Learned estimates of DFT results (not simulated directly):

Task: estimate the ML-r2SCAN with HSE06 band edges result for Y3Ge5/AlN (000-1) (remark: this method failed a lab check).
Answer: E_c − E_F at the interface 2.54 eV

Q: What does ML-r2SCAN with HSE06 band edges give for YCu5/c-BN (110) (remark: this method failed a lab check)?
A: The E_c − E_F at the interface is 2.56 eV.

Task: estimate the ML-r2SCAN with HSE06 band edges result for YRh/α-Ga2O3 (0001) (remark: this method failed a lab check).
Answer: E_c − E_F at the interface 0.17 eV

Q: What does ML-r2SCAN with HSE06 band edges give for ZrPd3 on BeTe(001) (remark: this method failed a lab check)?
A: The E_c − E_F at the interface is 1.85 eV.

Q: What does ML-r2SCAN with HSE06 band edges give for NbB2/AlGaSb2 (110) (remark: this method failed a lab check)?
A: The E_c − E_F at the interface is 0.33 eV.

Q: What does ML-r2SCAN with HSE06 band edges give for Ni3Ge/AlGaSb2 (001) (remark: this method failed a lab check)?
A: The E_c − E_F at the interface is 0.49 eV.

Q: What does ML-r2SCAN with HSE06 band edges give for Y2Au/AlGaN2 (000-1) (remark: this method failed a lab check)?
A: The E_c − E_F at the interface is 1.74 eV.

Q: What does ML-r2SCAN with HSE06 band edges give for Sc5Si3/Si (100), with N segregation (remark: this method failed a lab check)?
A: The E_c − E_F at the interface is 0.19 eV.

Q: What does ML-r2SCAN with HSE06 band edges give for TiFe/F-terminated diamond (111) (remark: this method failed a lab check)?
A: The E_c − E_F at the interface is 0.87 eV.

Task: estimate the ML-r2SCAN with HSE06 band edges result for LaSi/AlN (000-1) (remark: this method failed a lab check).
Answer: E_c − E_F at the interface 2.71 eV

Q: What does ML-r2SCAN with HSE06 band edges give for α-FeSi2/Ge (111) (remark: this method failed a lab check)?
A: The E_c − E_F at the interface is 0.69 eV.

Q: What does ML-r2SCAN with HSE06 band edges give for IrTe2/4H-SiC (0001) (remark: this method failed a lab check)?
A: The E_c − E_F at the interface is 1.26 eV.

Q: What does ML-r2SCAN with HSE06 band edges give for VRh3 on O-terminated diamond(110) (remark: this method failed a lab check)?
A: The E_c − E_F at the interface is 3.38 eV.

Task: estimate the ML-r2SCAN with HSE06 band edges result for AgZn/GaN (0001) (remark: this method failed a lab check).
Answer: E_c − E_F at the interface 0.93 eV

Task: estimate the ML-r2SCAN with HSE06 band edges result for VPt3 on AlAs(001) (remark: this method failed a lab check).
Answer: E_c − E_F at the interface 0.97 eV

Task: estimate the ML-r2SCAN with HSE06 band edges result for ZrGe on AlSb(001) (remark: this method failed a lab check).
Answer: E_c − E_F at the interface 0.88 eV

Q: What does ML-r2SCAN with HSE06 band edges give for Ni2In3/AlGaSb2 (001) (remark: this method failed a lab check)?
A: The E_c − E_F at the interface is 0.47 eV.

Task: estimate the ML-r2SCAN with HSE06 band edges result for TaAg2/AlGaN2 (0001) (remark: this method failed a lab check).
Answer: E_c − E_F at the interface 1.18 eV

Task: estimate the ML-r2SCAN with HSE06 band edges result for HfAl3/Si (100) (remark: this method failed a lab check).
Answer: E_c − E_F at the interface 0.28 eV

Q: What does ML-r2SCAN with HSE06 band edges give for PdTe/Ge (110) (remark: this method failed a lab check)?
A: The E_c − E_F at the interface is 0.68 eV.

Q: What does ML-r2SCAN with HSE06 band edges give for ZrNi3/c-BN (110) (remark: this method failed a lab check)?
A: The E_c − E_F at the interface is 2.96 eV.

Q: What does ML-r2SCAN with HSE06 band edges give for ScAg/4H-SiC (000-1) (remark: this method failed a lab check)?
A: The E_c − E_F at the interface is 1.41 eV.

Q: What does ML-r2SCAN with HSE06 band edges give for Hf2Ga/GaN (000-1) (remark: this method failed a lab check)?
A: The E_c − E_F at the interface is 0.84 eV.

Q: What does ML-r2SCAN with HSE06 band edges give for ScAg4/AlGaSb2 (001) (remark: this method failed a lab check)?
A: The E_c − E_F at the interface is 0.26 eV.

Task: estimate the ML-r2SCAN with HSE06 band edges result for WIr3/InAlAs2 (110) (remark: this method failed a lab check).
Answer: E_c − E_F at the interface 0.40 eV

Task: estimate the ML-r2SCAN with HSE06 band edges result for MgB2 on GaN(0001) (remark: this method failed a lab check).
Answer: E_c − E_F at the interface 1.32 eV

Q: What does ML-r2SCAN with HSE06 band edges give for Nb6C5/3C-SiC (110) (remark: this method failed a lab check)?
A: The E_c − E_F at the interface is 0.41 eV.

Task: estimate the ML-r2SCAN with HSE06 band edges result for CaAg/Si (110), with Ca segregation (remark: this method failed a lab check).
Answer: E_c − E_F at the interface 0.51 eV

Task: estimate the ML-r2SCAN with HSE06 band edges result for VNi2Ga/CdS (0001) (remark: this method failed a lab check).
Answer: E_c − E_F at the interface -0.05 eV

Q: What does ML-r2SCAN with HSE06 band edges give for LaCu2/ZnS (001) (remark: this method failed a lab check)?
A: The E_c − E_F at the interface is 0.75 eV.

Task: estimate the ML-r2SCAN with HSE06 band edges result for Ag on c-BN(001) (remark: this method failed a lab check).
Answer: E_c − E_F at the interface 3.06 eV

Task: estimate the ML-r2SCAN with HSE06 band edges result for TiIr/diamond (100) (remark: this method failed a lab check).
Answer: E_c − E_F at the interface 4.00 eV